Machine-learning estimates, not calculations

crystal, method, work of separation [J/m²]
P-3m1 ZrTe2(0001) on Pnma PdGe(111), surrogate r2SCAN+rVV10, 0.95